Surrogate-model predictions

the Tc (0001) [P63/mmc]/ZnV2O6 (10-1) [C2/m] interface was studied in ML-estimated r2SCAN+rVV10 (remark: this method failed a lab check: work of separation), where its ideal work of separation (W_sep) equals 1.8 J m⁻².
C2/m MnPS3(001) on P-4m2 InGaAs2(100) [zincblende (110)] was studied in ML-estimated r2SCAN+rVV10, where its ideal work of separation (W_sep) equals 0.3 J m⁻².